Machine-learning estimates, not calculations

- wurtzite GaN, Cl_N-Li_i pair: estimated HSE06 (remark: shallow levels aren't counted) energy of the +3/+1 transition above the valence band top 2.51 eV
- antiferrodistortive SrTiO3, Al occupying one Sr site immediately neighbouring interstitial K: ML-HSE06 (remark: shallow levels aren't counted) ε(+2/+1) referenced to the valence band edge 3.38 eV